Predictions of a model fitted to DFT for materials that may not exist (not calculations).

ML-r²SCAN+rVV10 run on orthorhombic RuB2 (001) grown on tetragonal Ga2Te5 (121) (remark: this method failed a lab check) finished: work of separation W_sep = 1.89 J m⁻²
ML-r²SCAN+rVV10 run on orthorhombic GeAsSe (001) grown on cubic TmIn3 (100) (remark: this method failed a lab check) finished: work of separation W_sep = 1.17 J m⁻²
ML-r²SCAN+rVV10 run on monoclinic TaS3 (10-2) grown on cubic CdSe (110) (remark: this method failed a lab check) finished: work of separation W_sep = 0.24 J m⁻²
ML-r²SCAN+rVV10 run on tetragonal Mn2Au (001) grown on cubic Sc4C3 (100) (remark: this method failed a lab check) finished: work of separation W_sep = 2.61 J m⁻²